# Machine-learning estimates for possibly hypothetical materials (not first-principles results)

When MnSrF6 [Fm-3m] is calculated with ML-HSE06, the estimated band gap is 5.71 eV.
When V3Rh/AlP(110) is calculated with ML-r2SCAN, the interface energy is 0.96 J/m².
We ran ML-r2SCAN on a-Ta0.51Si0.26Sc0.23Ox (remark: a learned potential made the glass) and found that its formation energy is -3.08 eV/atom.
We ran ML-r2SCAN on amorphous Ti32Ta32Mg26Si10 oxide (remark: a learned potential made the glass) and found that its estimated gap with tail states is 3.25 eV.
When Hf10Zr5Te4As6Se8 [C2/m] is calculated with ML-r2SCAN, the plasma frequency is 2.72 eV.
We ran ML-r2SCAN+rVV10 on a NaAgCaBr4(031) slab [Imma] and found that its surface energy is 0.30 J/m².
We ran ML-HSE06 on Al on the Ti site (Al_Ti) in In2TiO5 [Pnma] (remark: further charges may be stable) and found that its transition level above valence band (0/-1) is 1.12 eV.
We ran ML-r2SCAN+rVV10 on In5Se [C2/m] and found that its formation energy is -0.17 eV per atom.
We ran ML-r2SCAN+D3 on a-Ge0.47Se0.38Si0.15 (remark: a learned potential made the glass) and found that its estimated gap without tail states is 1.37 eV.
We ran ML-DD-RSH-CAM on the H interstitial (H_i) in LiAsF6 [R-3] (remark: further charges may be stable) and found that its transition level above valence band (+1/0) is 8.80 eV.
We ran ML-PBEsol + spin-orbit coupling on Sc3MgN [P2_1/m] and found that its phonon-limited resistivity at 300 K is 86 μΩ cm.
We ran ML-r2SCAN+rVV10 on a-Zr0.69Al0.31Ox (remark: a learned potential made the glass) and found that its density is 4.93 g/cm³.
When C2/c BiVO4(11-1) on Fm-3m Au(111), fit 2 is calculated with ML-r2SCAN+rVV10 (remark: this method failed a lab check), the work of separation is 0.67 J/m².
We ran ML-r2SCAN+rVV10 on the Pt(111)–monolayer SnSe2 interface and found that its unrelaxed work of separation is 1.90 J/m².
When NbV3 [Immm] is calculated with ML-r2SCAN, the shear modulus is 45.8 GPa.
We ran ML-r2SCAN on KMgZrF7 [P2_1/c] (for T = 300 K) and found that its isotopically pure lattice thermal conductivity is 1.27 W/(m K).
When the (11-20) surface of SrYGe4N7 [P63mc] (from the bulk band edges) is calculated with ML-r2SCAN, the ionization energy is 5.84 eV.
When NbRh/GaSb(100) is calculated with ML-r2SCAN, the interface energy is 0.47 J/m².
When a LuMnO4(112) slab [Cmcm] (from the bulk band edges) is calculated with ML-HSE06, the ionization energy is 7.81 eV.
When an a-Si0.7Sn0.3O1.71N0.19 gate dielectric on GaN is calculated with ML-r2SCAN with hybrid band edges (remark: a learned potential made the glass; this method failed a lab check), the electron barrier is 1.26 eV.
When a SiP2S7(0001) slab [P6_3/m] is calculated with ML-r2SCAN, the ionization energy is 6.33 eV.
When La2Nb3O9 [Imma] is calculated with ML-r2SCAN, the formation energy is -3.20 eV per atom.
We ran ML-HSE06 on a learned potential's paths on Fr hopping between interstitial positions in Fr4HgAs2 [R-3m] (ion charge: 3, path: the easiest) and found that its migration barrier is 0.25 eV.
We ran ML-r2SCAN on InCa2LaRu4Ir4Si4As4 [P4mm] and found that its shear modulus is 72 GPa.